Estimates for ideal, clean interfaces

| formula | method | remark | W_sep [J/m^2] |
|---|---|---|---|
| SnSb2Te4 (0001) (R-3m) on top of CdCl2 (0001) (R-3m) | estimated r2SCAN+rVV10 | - | 0.2 |
| Ni3N (11-21) (P6322) on top of TiC (100) (Fm-3m) | estimated r2SCAN+rVV10 | - | 2.9 |
| Pm-3n Nb3Sn(111) on P63/mmc GaS(0001) | estimated r2SCAN+rVV10 | this method failed a lab check: work of separation | 0.9 |
| Mo2B (211) (I4/mcm) on top of Bi2OS2 (001) (P4/nmm) | estimated r2SCAN+rVV10 | this method failed a lab check: work of separation | 2.3 |